the (100) SnPdTi surface [F-43m, #216] was studied in ML-DFT-r2SCAN, where its adsorption energy of H by r2SCAN equals -0.43 eV.

Within ML-DFT-r2SCAN, the (110) Rh6NiCr surface [P4/mmm, #123] is found to have an adsorption energy of H by r2SCAN of -0.68 eV.

Within an ML model of the study of adsorption in HSE06 (starting from r2SCAN+rVV10's structures), the (01-11) surface of Pb3Te4 [R-3m] is found to have an adsorption energy of CO by HSE06 of -0.06 eV.

Within ML-DFT-r2SCAN, the (023) Cu3Sc2 surface [Cmcm, #63] is found to have an adsorption energy of H2O by r2SCAN of -0.97 eV.

Within ML-RPBE, the (221) Ni3MnSi8 surface [Pm-3m, #221] is found to have an adsorption energy of H by RPBE of -0.12 eV.

Within an ML model of the study of adsorption in HSE06+D4 (starting from r2SCAN's structures), the (011) PtPd2Sr6 surface [Pnnm, #58] is found to have an adsorption energy of H by HSE06+D4 of -0.60 eV.

Within an ML model of the study of adsorption in HSE06+D4 (starting from r2SCAN's structures), the (10-14) ordered Hf0.5Zr0.5N surface [R-3m, #166] is found to have an adsorption energy of O by HSE06+D4 of -0.99 eV.

the (010) Hf3In4Hg surface [P2/c, #13] was studied in ML-RPBE, where its adsorption energy of S by RPBE equals -1.83 eV.

The (201) surface of Sc2GaNi2 [P4/mbm] was studied in an ML model of the study of adsorption in HSE06 (starting from r2SCAN's structures), where its adsorption energy of H by HSE06 equals -0.85 eV.

Within ML-DFT-r2SCAN, the (11-23) Hf3O2 surface [R-3c, #167] is found to have an adsorption energy of H by r2SCAN of -1.17 eV.

Within ML-DFT-r2SCAN, the (001) SnZr3 surface [I4/mmm, #139] is found to have an adsorption energy of H by r2SCAN of -0.96 eV.

Within ML-DFT-r2SCAN, the (101) CuErO3 surface [Pnma, #62] is found to have an adsorption energy of H by r2SCAN of -2.37 eV.